At the ML-r²SCAN level, monoclinic LaMg3ZrAgF14 [C2] shows a Froehlich coupling parameter of the electron polaron of 12.3.
At the ML-r2SCAN+rVV10 level, amorphous B48H33N19 at 1.966 g/cm³ (remark: a learned potential made the glass; the potential biases the coordination) shows an average number of nearest neighbors per atom of 4.6.
At the ML-r²SCAN level, Zr3TaP8 [Pm] shows an elastic modulus of 216 GPa.
According to ML-r²SCAN, orthorhombic Sc5Mg4Co2 [Pbam] has an ε_2 at 2 eV excluding the intraband (Drude) term of 17.3.
According to ML-r2SCAN+rVV10, orthorhombic CsPrHgSe3 [Cmcm] has a stiffness coefficient c44 of 10.3 GPa.
At the ML-r²SCAN level, monoclinic Na3Cd2NpO6 [C2/m] shows a hole density-of-states effective mass of 10.2 m0.
According to ML-r2SCAN+rVV10, monoclinic Al4InHg2As9 [C2] has a predicted smallest direct band-gap energy E_g,dir of 1.19 eV.
At the ML-r²SCAN level, rhombohedral zirconium tungsten phosphate [R-3c] shows a frequency of the uppermost LO branch as q → 0 of 1206 cm⁻¹.
According to ML-rev-vdW-DF2, trigonal germanium disulfide [P-3m1] has a magnetic moment per atom of 0.000 Bohr magnetons per atom.
At the ML-r²SCAN level, SrNi9In2 [P4/mbm] shows a Fermi-level spin polarization magnitude of 54.4 %.
At the ML-r²SCAN level, tetragonal La2Ni4Sc3P [P-4m2] shows an ε_2 at 1 eV excluding the intraband (Drude) term of 33.6.
According to ML-HSE06, trigonal Cs3AgMo2O8 [P-3m1] has a predicted band gap including spin-orbit coupling of 5.10 eV.